Approximate values from a learned model for materials that may not exist:

C6H15NO2 (P-1) | ML-r²SCAN (remark: without LO-TO splitting) | highest-frequency Γ mode without LO–TO splitting: 3276 cm-1
SrAl₂C₂ (Pnma) | ML-r²SCAN (remark: without LO-TO splitting) | highest-frequency Γ mode without LO–TO splitting: 727 cm-1
Eu₇Br₂F₁₂ (P6̄) | ML-r²SCAN (remark: without LO-TO splitting) | highest-frequency Γ mode without LO–TO splitting: 350 cm-1
RbBi₃S₅ (P2₁/c) | ML-r2SCAN+rVV10 (remark: without LO-TO splitting) | highest-frequency Γ mode without LO–TO splitting: 303 cm-1
Li₄Zn₃Cl₈F₂ (P1̄) | ML-r²SCAN (remark: without LO-TO splitting) | highest-frequency Γ mode without LO–TO splitting: 495 cm-1
Mg2CoN2 (I4/mmm) | ML-r²SCAN (remark: without LO-TO splitting) | highest-frequency Γ mode without LO–TO splitting: 744 cm-1
Cs₃CdVSe₅ (C2/m) | ML-HSE06+D3 (remark: without LO-TO splitting) | highest-frequency Γ mode without LO–TO splitting: 380 cm-1
La₂SbO₄ (P4₂/n) | ML-r²SCAN (remark: without LO-TO splitting) | highest-frequency Γ mode without LO–TO splitting: 592 cm-1
MnNbNO6 (P42nm) | ML-r2SCAN+U (remark: without LO-TO splitting) | highest-frequency Γ mode without LO–TO splitting: 1266 cm-1
Hf2Sb3Pt2 (Pm) | ML-r²SCAN (remark: without LO-TO splitting) | highest-frequency Γ mode without LO–TO splitting: 197 cm-1
NiAu₂(NH₃)₂(LiN)₄ (C2/c) | ML-r2SCAN+rVV10 (remark: without LO-TO splitting) | highest-frequency Γ mode without LO–TO splitting: 3423 cm-1
K₄CdAs₂ (R3̄m) | ML-r2SCAN+rVV10 (remark: without LO-TO splitting) | highest-frequency Γ mode without LO–TO splitting: 255 cm-1
Hf₇ScCoIr₇ (Pbcm) | ML-r²SCAN (remark: without LO-TO splitting) | highest-frequency Γ mode without LO–TO splitting: 238 cm-1
MgMnGa₄Te₈ (P4̄) | ML-r2SCAN+rVV10 (remark: without LO-TO splitting) | highest-frequency Γ mode without LO–TO splitting: 258 cm-1
Na2CuMnO4 (P2/m) | ML-r2SCAN+U (remark: without LO-TO splitting) | highest-frequency Γ mode without LO–TO splitting: 606 cm-1
TiTa2Mn (F-43m) | ML-r²SCAN (remark: without LO-TO splitting) | highest-frequency Γ mode without LO–TO splitting: 262 cm-1